Calculated results with some random noise added

## 2H-WSe₂, nitrogen replacing selenium complexed with a missing tungsten atom
approximate hybrid DFT (HSE06) results
remark: N_Se–v_W(0) is lower with its parts further apart
(0/-1) level relative to the valence band maximum: 0.19 eV

## β-Si₃N₄, hafnium replacing silicon complexed with a missing nitrogen atom
approximate hybrid DFT (HSE06) results
binding energy (Hf_Si⁻¹ + v_N⁻¹ → (Hf_Si–v_N)⁻², energy cost of separating the pair): 2.27 eV

## ZnO, copper replacing zinc complexed with interstitial hydrogen
approximate hybrid DFT (HSE06) results
binding energy (Cu_Zn⁰ + Hᵢ⁺¹ + e⁻ → (Cu_Zn–Hᵢ)⁰, energy cost of separating the pair): 1.16 eV

## β-Ga2O3 in C2/m, Al on Ga's site next to Al on Ga's site
approximate hybrid DFT (HSE06) results
binding energy (neutral pair from neutral constituents, energy cost of separating the pair): -0.11 eV